Learned estimates of DFT results for real and hypothetical materials

Al0.3125Ga0.6875P0.8125Sb0.1875/AlP, coherently strained to (001)-oriented GaAs; ML-HSE06 + SOC (remark: this method failed a lab check); barrier height for electrons going from Al0.3125Ga0.6875P0.8125Sb0.1875 to AlP -0.44 eV
amorphous Ti27.7Ge5.7O66.7; ML-r2SCAN with HSE06's shift (remark: a learned potential made the glass; this method failed a lab check); estimated Tauc-plot optical bandgap 4.09 eV
Ba6SrZr(BO3)6 in R-3, substitutional Al on the B site, in the growth that favours it most; ML-r2SCAN with HSE06 band edges (remark: further charges may be stable); formation energy ΔEf with the Fermi level at the center of the bandgap 0.83 eV
Ge/Ga0.125Al0.875As, coherently strained to (001)-oriented GaAs; ML-HSE06 + SOC (remark: this method failed a lab check); barrier height for holes going from Ge to Al0.875Ga0.125As 1.15 eV